Estimated by a model fitted to DFT

- Nb5Se4(110) deposited on Hf(0001): ML-predicted r2SCAN+rVV10 ideal work of separation (W_sep) 2.56 J m⁻²
- Ba3In2O6(001) deposited on MoO3(100): ML-predicted r2SCAN+rVV10 ideal work of separation (W_sep) 0.36 J m⁻²
- BaCl2(001) deposited on Ag2BaSnS4(010): ML-predicted r2SCAN+rVV10 ideal work of separation (W_sep) 0.38 J m⁻²
- ThO2(110) deposited on Ca3SnO(110): ML-predicted r2SCAN+rVV10 ideal work of separation (W_sep) 1.47 J m⁻²
- cubic HfO2(111) deposited on Ba2TiO4(010): ML-predicted r2SCAN+rVV10 ideal work of separation (W_sep) 1 J m⁻²
- Co2AlSi2(01-11) deposited on Sb2Se3(100): ML-predicted r2SCAN+rVV10 (remark: this method failed a lab check: work of separation) ideal work of separation (W_sep) 1.07 J m⁻²
- I41/amd Zr9S2(001) on Fm-3m SrSe(100): ML-predicted r2SCAN+rVV10 (remark: this method failed a lab check: work of separation) ideal work of separation (W_sep) 1.08 J m⁻²
- In(101) deposited on Zr(10-11): ML-predicted r2SCAN+rVV10 ideal work of separation (W_sep) 2.8 J m⁻²